Predictions of a model fitted to DFT for possibly hypothetical materials (not first-principles results)

| compound | method | remark | unrelaxed work of separation [J/m²] |
|---|---|---|---|
| amorphous HfO2/RuNb interface | ML-DFT (r2SCAN) | a learned potential made the glass | 2.86 |
| AlBa on amorphous Al2O3 with 4.5 O/nm² between them | ML-DFT (r2SCAN) | a learned potential made the glass | 2.04 |
| amorphous HfSiO4/crystalline Ru interface, with 4.5 O/nm² at the interface | ML-DFT (r2SCAN) | a learned potential made the glass | 0.93 |
| amorphous Al2O3/crystalline MoTaC2 interface | ML-DFT (r2SCAN) | a learned potential made the glass | 1.16 |
| amorphous Al2O3/Al3Zn interface | ML-DFT (r2SCAN) | a learned potential made the glass | 1.61 |
| amorphous Al2O3/LaC interface | ML-DFT (r2SCAN) | a learned potential made the glass | 2.53 |
| amorphous SiO2/crystalline Ta3YN4 interface | ML-DFT (r2SCAN) | a learned potential made the glass | 1.11 |
| amorphous Al2O3/AlPb interface | ML-DFT (r2SCAN) | a learned potential made the glass | 0.78 |